Machine-learning estimates, not calculations

fcc Cu(100) on a monoclinic SrAl4O7(100) substrate by estimated r2SCAN+rVV10 (remark: this method failed a lab check: work of separation) -> W_sep 0.75 J/m^2
tetragonal Pd4S(100) on a tetragonal AlGaAs2(100) [zincblende (110)] substrate by estimated r2SCAN+rVV10 (remark: this method failed a lab check: work of separation) -> W_sep 2.33 J/m^2
tetragonal PtS(101) on a scheelite-type HfGeO4(001) substrate by estimated r2SCAN+rVV10 -> W_sep 0.5 J/m^2
P63/mmc Hf(10-11) on R-3m CuRhO2(01-12) by estimated r2SCAN+rVV10 (remark: this method failed a lab check: work of separation) -> W_sep 4.48 J/m^2
bcc Mo(100) on a fcc Al(100) substrate by estimated r2SCAN+rVV10 -> W_sep 4.64 J/m^2
CoAl(110) on LaAlO3(10−14) (rhombohedral perovskite structure) by estimated r2SCAN+rVV10 (remark: this method failed a lab check: a work of adhesion's change between two substrates) -> W_sep 1.36 J/m^2
cubic SrHg(110) on a rhombohedral NaInSe2(01-12) substrate by estimated r2SCAN+rVV10 (remark: this method failed a lab check: work of separation) -> W_sep 1.14 J/m^2
hexagonal Pd2Si(11-21) on an orthorhombic Cu2SnTe3(121) substrate by estimated r2SCAN+rVV10 -> W_sep 1.39 J/m^2